Approximate values: calculated results with some random noise added.

Approximate PBE0 acceptor level (0/1-) above E$_v$ for an oxygen vacancy adjacent to magnesium incorporated on the hafnium sublattice (VO–MgHf) in ferroelectric orthorhombic hafnium dioxide: about 4.70 eV.
For a system consisting of Zn vacancy in ZnTe (F-43m), the approximate r2SCAN double acceptor level (1-/2-) above E$_v$ is 0.59 eV.
Next is an aluminum vacancy (VAl) in AlN (aluminium nitride) (remark: v_Al can rearrange into a lower defect), where approximate PBE0 puts the triple acceptor level (2-/3-) above E$_v$ at about 3.16 eV.
Next is scandium incorporated on the gallium sublattice adjacent to manganese incorporated on the gallium sublattice (ScGa–MnGa) in GaN (gallium mononitride), where approximate r2SCAN puts the double donor level (2+/1+) above E$_v$ at 0.67 eV.
Property: double donor level (2+/1+) above E$_v$; system: Hf on Al's site next to Mg on Al's site in rhombohedral LaAlO3 (R-3c); approximate HSE06 value: about 0.31 eV.
Question: For Ti on Hf's site next to interstitial F in monoclinic HfO2 (P21/c) (remark: Ti_Hf–F_i can rearrange into a lower defect), what is the triple acceptor level (2-/3-) above E$_v$ in approximate HSE06? Answer: about 5.25 eV.
Next is Al on Si's site next to Ga on Si's site in diamond cubic Si (Fd-3m), where approximate r2SCAN puts the acceptor level (0/1-) above E$_v$ at about 0.62 eV.
For antisite oxygen on the nitrogen sublattice adjacent to antisite nitrogen on the oxygen sublattice (ON–NO) in sinoite (disilicon dinitride oxide), the approximate PBE0 transition level (0/2-) above E$_v$ is 5.9 eV.
The short answer is that the approximate HSE06 double donor level (2+/1+) above E$_v$ for nitrogen incorporated on the oxygen sublattice adjacent to magnesium incorporated on the aluminum sublattice (NO–MgAl) in rhombohedral lanthanum aluminum oxide (remark: Mg_Al–N_O(+1) has rearranged away from the named sites; the host may rearrange around Mg_Al–N_O(+1)) is 1.19 eV.
Approximate PBE0 predicts the acceptor level (0/1-) above E$_v$ for zirconium incorporated on the hafnium sublattice adjacent to tungsten incorporated on the hafnium sublattice (ZrHf–WHf) in baddeleyite-type hafnium dioxide to be 6.01 eV.
The donor level (1+/0) above E$_v$ obtained with approximate HSE06 for oxygen incorporated on the nitrogen sublattice (ON) in hexagonal boron nitride is 4.38 eV.
The approximate r2SCAN prediction for the transition level (3+/1+) above E$_v$ of carbon incorporated on the nitrogen sublattice adjacent to antisite boron on the nitrogen sublattice (CN–BN) in h-boron nitride (P6$_3$/mmc) (remark: B_N–C_N(+3) may not be converged) is -0.6 eV.
Density functional theory with approximate HSE06 puts the transition level (1+/2-) above E$_v$ for an oxygen vacancy adjacent to hafnium incorporated on the lanthanum sublattice (VO–HfLa) in A-type lanthanum(III) oxide at about 4.44 eV.
The approximate r2SCAN data give the double acceptor level (1-/2-) above E$_v$ for zirconium incorporated on the scandium sublattice adjacent to fluorine incorporated on the oxygen sublattice (ZrSc–FO) in C-type scandium(III) oxide as 4.94 eV.
Q: What is the approximate HSE06 double acceptor level (1-/2-) above E$_v$ for Mg on Ga's site next to Zn on Ga's site in zinc-blende GaP (F-43m)? A: about 0.1 eV.
Result for antisite nitrogen on the oxygen sublattice adjacent to fluorine incorporated on the oxygen sublattice (NO–FO) in sinoite (disilicon dinitride oxide) (remark: F_O–N_O(-2) has rearranged away from the named sites), approximate HSE06 level, transition level (0/2-) above E$_v$: about 4.3 eV.
For a silicon vacancy adjacent to oxygen incorporated on the carbon sublattice (VSi–OC) in zinc-blende carborundum, the acceptor level (0/1-) above E$_v$ expected from approximate r2SCAN is about 1.29 eV.
Going by approximate r2SCAN, the triple donor level (3+/2+) above E$_v$ for a nitrogen vacancy adjacent to oxygen incorporated on the nitrogen sublattice (VN–ON) in c-boron nitride (remark: O_N–v_N can rearrange into a lower defect; at or just beyond a band edge in HSE06) should be -0.38 eV.
